Surrogate-model predictions

ML-HSE06 gives a complex of the Na interstitial and substitutional Ti on the C site at nearest-neighbour separation in cubic diamond (C) a binding energy (Fermi level at the conduction band's bottom) of 2.25 eV.
estimated HSE06 predicts that substitutional P on the In site as a nearest neighbour of Te substituting for P in zinc-blende InP has a binding energy for all-neutral constituents of 0.77 eV.
ML-estimated r2SCAN gives Fe(Hf) diffusing via V(Hf) in the -5 charge state in monoclinic HfO2 an activation energy for migration of 2.48 eV.
ML-estimated r2SCAN gives Pd atom at an interstitial site in the 0 charge state in zinc-blende ZnS an activation energy for migration of 0.51 eV.
ML-estimated HSE06 predicts that the nearest-neighbour configuration of the Sr-on-Si substitution and a single Be interstitial in β-Si3N4 [P63/m] has a complex binding energy for total charge 0 of 3.82 eV.
ML-HSE06 predicts that Ca at a site normally held by Si as a nearest neighbour of S on the O sublattice in α-quartz SiO2 has a binding energy (positive if they attract) (Ca_Si(+1) + S_O(+1) → Ca_Si–S_O(+2)) of 5.43 eV.
ML-estimated HSE06 gives F on Si's site next to interstitial Fe in diamond cubic Si a binding energy evaluated at the conduction band's bottom of 1.6 eV.
estimated HSE06 predicts that a complex of Ni in place of one Zn atom and a Li interstitial in ZnTe [F-43m] (remark: shallow levels aren't counted) has a location of ε(0/-1) above the valence band edge of 1.39 eV.
ML-predicted HSE06 predicts that Hf on Ga's site next to interstitial Cl in zinc-blende GaAs [F-43m] has an association energy for Hf_Ga(+1) + Cl_i(-1) → Hf_Ga–Cl_i(0) of 0.68 eV.
ML-estimated HSE06 gives an empty Ga lattice site with Sr on the Ga sublattice as its nearest neighbour in wurtzite GaN a binding energy with the Fermi level at the valence band's top of 2.69 eV.
estimated HSE06 gives a nitrogen interstitial beside an indium atom occupying an aluminum site in wurtzite AlN a binding energy (positive if they attract) (In_Al(0) + N_i(+2) → In_Al–N_i(+2)) of -0.07 eV.
ML-estimated r2SCAN predicts that interstitial Te in charge state 0 in Hf0.5Zr0.5O2 in hafnia's polar orthorhombic form, with Hf and Zr in alternate (001) planes has a kinetic barrier to long-range diffusion of 1.03 eV.
surrogate HSE06 predicts that a complex of substitutional Fe on the Al sublattice and an extra, interstitial Ni atom in alpha-Al2O3 [R-3c] (remark: shallow levels aren't counted) has a 0/-1 level below the conduction band minimum of 3.22 eV.
estimated HSE06 predicts that N substituting for Si beside substitutional As on the Si sublattice in 4H-SiC [P63mc] (remark: shallow levels aren't counted) has a +2/+1 level, VBM-referenced of 1.39 eV.
ML-estimated HSE06 predicts that the nearest-neighbour configuration of the P_Te substitutional defect and a single Ti atom replacing Cd in zinc-blende CdTe (remark: shallow levels aren't counted) has a position of the 0/-1 level above the VBM of 1.17 eV.
ML-estimated HSE06 gives a complex of one Ge atom in place of a host Sc atom and F substituting for O at nearest-neighbour separation in bixbyite Sc2O3 a defect-pair binding energy for F_O(+1) + Ge_Sc(-1) → F_O–Ge_Sc(0) of 0.69 eV.
surrogate HSE06 predicts that the nearest-neighbour configuration of a single Cl atom replacing O and a single In atom replacing Zr in monoclinic ZrO2 has a binding energy (positive if they attract) (Cl_O(+1) + In_Zr(-1) → Cl_O–In_Zr(0)) of 0.88 eV.
ML-estimated HSE06 gives Li substituting for Mg next to a Mn interstitial in rock-salt MgO a binding energy (positive if they attract) (Li_Mg(-1) + Mn_i(+1) → Li_Mg–Mn_i(0)) of 0.95 eV.
surrogate r2SCAN gives the Cu_Au-V_Au pair in fcc Au an activation energy for migration of 0.45 eV.
ML-estimated r2SCAN gives Cu substituting Ca and migrating via a Ca vacancy with charge -2 in CaF2 [Fm-3m] (fluorite-type) a migration barrier of 1.89 eV.
ML-HSE06 predicts that an As atom occupying an O site next to Cl at an O site in Cu2O [Pn-3m] has a complex binding energy with E_F at the conduction band's bottom of -0.25 eV.
ML-predicted HSE06 predicts that the Ag_Ga-Ge_Ga complex in β-Ga2O3 [C2/m] has a binding energy (positive if they attract) (between neutral defects) of 3.24 eV.
ML-estimated HSE06 predicts that substitutional C on the S site and La on the W sublattice side by side in tungstenite (WS2) [P63/mmc] has a pair binding energy at total charge 0 of 1.18 eV.
ML-HSE06 gives the Te_Se-Cr_i pair in zinc-blende ZnSe [F-43m] (remark: shallow levels aren't counted) a (+2/+1) level measured from the valence band maximum of 0.55 eV.